formula & symmetry & case & functional & remark & result \\
\hline
N2O7Zr & C2/c, #15 & Nb_Zr, in the growth environment that most promotes this defect & ML-r2SCAN with HSE06 band edges & further charges may be stable & formation energy with Fermi level at valence band top (charge 0) 1.75 eV \\
La6RhSe2 & P-6m2, #187 & - & ML-r2SCAN+rVV10 & - & states at Fermi level with spin-orbit coupling 0.87 per eV per atom \\
AuCo9Pd2 & P6122, #178 & - & ML-r²SCAN & - & absorption of a small sphere in water (700 to 1350 nm) 3.59 μm²/μm³ \\
Mg3Pt5 & Cmmm, #65 & - & ML-r²SCAN & - & cohesive energy with spin-orbit coupling 4.61 eV/atom \\
AlNiTi2 & P4/mmm, #123 & - & ML-r²SCAN & - & spin polarisation of current 1 % \\
Y2Mg2O5 & Pnnm & - & ML-r²SCAN & - & cohesive energy 6.23 eV/atom \\
S2Sn & P-3m1, #164 & Sb_S & ML-r2SCAN+rVV10, against HSE06's band edges & - & defect's deepest level, from the nearer band edge 1.07 eV \\
Ca3RhPd2 & Cmmm & - & ML-r²SCAN & - & resistivity times mean free path along worst axis 21.7 ×10⁻¹⁶ Ω m² \\